Predictions of a model fitted to DFT for known or invented materials (not first-principles results)

| Crystal | Symmetry | Case | Functional | Remark | Result |
|---|---|---|---|---|---|
| γ-lithium metaborate | - | lithium-site manganese (MnLi) | ML-r²SCAN with HSE06 band edges | further charges may be stable | (+/0) CTL above the VBM 7.14 eV |
| a-Si-Y-O-N (cation ratio Si:Y = 82:18, N/(N+O) = 0.3) | - | - | ML-r²SCAN+rVV10 | a learned potential made the glass | density 3.12 g/cc |
| La2AgAu2 | P4/mbm | - | ML-r²SCAN | - | bulk modulus K 72 GPa |
| a-Ga-Sn-In-O (cation ratio Ga:Sn:In = 51:45:4) | - | - | ML-r²SCAN+rVV10 | a learned potential made the glass | formation energy relative to the pure elements -1.86 eV per atom |